compound; functional; remark; formation energy E_f [eV/atom]
amorphous Ge90Al10 oxide; ML-r²SCAN; a learned potential made the glass; -2.18
non-crystalline yttrium scandium oxynitride (Y₀.₆₄Sc₀.₃₆O₀.₉₃N₀.₃₈); ML-r²SCAN; a learned potential made the glass; -2.81
amorphous Ge74Ti16La10 oxynitride with 9% N; ML-r²SCAN; a learned potential made the glass; -2.25
non-crystalline Si₀.₄₄Al₀.₂₈Ti₀.₂₈O₁.₈₆; ML-r²SCAN; a learned potential made the glass; -3.00
non-crystalline lanthanum germanium oxynitride (La₀.₅₄Ge₀.₄₆O₀.₈₆₅N₀.₅₇₇); ML-r²SCAN; a learned potential made the glass; -2.18
non-crystalline Al₀.₆La₀.₄Ox; ML-r²SCAN; a learned potential made the glass; -3.36
non-crystalline Se₀.₈₂Ge₀.₀₉Ta₀.₀₉; ML-r²SCAN+D3; a learned potential made the glass; -0.17
non-crystalline aluminum yttrium oxynitride (Al₀.₉₁Y₀.₀₉O₀.₇₅N₀.₅); ML-r²SCAN; a learned potential made the glass; -2.36
amorphous Al11Se89; ML-r²SCAN+D3; a learned potential made the glass; -0.10
non-crystalline tantalum yttrium aluminum oxynitride (Ta₀.₅₆Y₀.₃₁Al₀.₁₃O₁.₈₂₂N₀.₁₅₈); ML-r²SCAN; a learned potential made the glass; -3.01
amorphous Si84La16 oxide; ML-r²SCAN; a learned potential made the glass; -3.04
amorphous Mg54Al37Ti9 oxide; ML-r²SCAN; a learned potential made the glass; -2.98
amorphous Si81Y10Ti9 oxide; ML-r²SCAN; a learned potential made the glass; -3.02
non-crystalline Se₀.₅Ge₀.₃₆As₀.₀₇S₀.₀₇; ML-r²SCAN+D3; a learned potential made the glass; -0.15
amorphous Si61Al39 oxynitride with 35% N; ML-r²SCAN; a learned potential made the glass; -2.25
non-crystalline Te₀.₆₈S₀.₁₄Ge₀.₁₃Si₀.₀₅; ML-r²SCAN+D3; a learned potential made the glass; -0.02
amorphous Si68Ta26Al6 oxynitride with 33% N; ML-r²SCAN; a learned potential made the glass; -2.20
non-crystalline Si₀.₇₂La₀.₂₈O₁.₈₆; ML-r²SCAN; a learned potential made the glass; -3.14
non-crystalline S₀.₇₂Ge₀.₁₇As₀.₀₆Se₀.₀₅; ML-r²SCAN+D3; a learned potential made the glass; -0.12
non-crystalline S₀.₅₆Se₀.₃₁Ge₀.₁₃; ML-r²SCAN+D3; a learned potential made the glass; -0.03
amorphous As24Ge29Si47; ML-r²SCAN+D3; a learned potential made the glass; -0.27
non-crystalline Te₀.₅₇Sb₀.₂₆Se₀.₁₇; ML-r²SCAN+D3; a learned potential made the glass; -0.01
non-crystalline Te₀.₆₉As₀.₁₈S₀.₁₃; ML-r²SCAN+D3; a learned potential made the glass; 0.10
non-crystalline silicon strontium oxynitride (Si₀.₇₄Sr₀.₂₆O₀.₉₄₄N₀.₅₃₁); ML-r²SCAN; a learned potential made the glass; -2.31